Within ML-r²SCAN, orthorhombic Al₄AuRhSr₂ (space group Amm2) is found to have a predicted band gap with spin-orbit coupling of 0.00 eV.

Within ML-r2SCAN+SOC, tetragonal CuC₈H₁₆O₄Br (space group I4) is found to have a r2SCAN gap with the coupling of 3.21 eV.

Within ML-r²SCAN, Ti2InN (space group R3m) is found to have a lowest plasmon of 14.0 eV.

Within ML-r2SCAN shifted to the HSE06 gap, orthorhombic ordered Ca₀.₇₅Sr₀.₂₅O (space group Cmmm) is found to have a Abbe number of 41.5.

Sr3Mo2O5N2 (space group I4/mmm) was studied in ML-HSE06, where its magnetisation equals 0.011 T.

tetragonal Ta₃Se₂ (space group P4₂/mcm) was studied in ML-r²SCAN, where its highest plasma frequency equals 4.30 eV.

Ni(OH)2 (space group P-3m1) was studied in ML-r2SCAN+U+rVV10 shifted to the HSE06 gap, where its refractive index at 589 nm (across c) equals 1.77.

Within ML-r2SCAN+rVV10, monoclinic SnLaCsS₄ (space group C2) is found to have a cohesive energy of 4.48 eV/atom.

Within ML-r²SCAN, the (10-10) surface of GdMgCuAs2 (space group P3m1) (from the bulk band edges) is found to have an electron affinity of 3.05 eV.

tetragonal NiAs₂RuRh₂ (space group I4mm) was studied in ML-r²SCAN, where its interband ε2 (1.5 eV) equals 28.3.

Within ML-r²SCAN, tetragonal NiErBAs (space group P4/nmm) is found to have an interband ε2 (1.5 eV) of 14.0.

Within ML-r2SCAN+SOC, monoclinic ZnBiCsF₆ (space group P2₁/m) is found to have a r2SCAN gap with the coupling of 4.35 eV.